tetragonal AlRhZr2 (space group I4/mmm) by ML-r2SCAN -> ħω_p (intraband, unscreened) 3.71 eV
monoclinic AuO8TmW2 (space group P2/c) by ML-r2SCAN shifted to the HSE06 gap -> real refractive index (589 nm) 2.38
tetragonal CdSnTe4Tl2 (space group I-42m) by ML-r2SCAN and r2SCAN+rVV10 -> highest infrared-active longitudinal optical mode frequency 186 1/cm
hexagonal MgNi4S5 (space group P6_3/mmc), nickel vacancy by ML-r2SCAN+rVV10 with HSE06 band edges (remark: further charges may be stable) -> (0/-) level's depth below the conduction band minimum 1.34 eV
BiZn10Si2 (space group Fmmm) by ML-r2SCAN -> ε2^inter(0.5 eV) 123
AgPd(BF4)F2 (space group P1) by ML-r2SCAN -> maximum thickness-mode electromechanical coupling coefficient k_t² 8.68 %
Sc4NbP5 (space group P63/mmc) by ML-r2SCAN -> largest principal plasma frequency 2.66 eV
Na4NS3 (space group P4/mmm) by ML-r2SCAN -> average sound velocity 3.12 km s⁻¹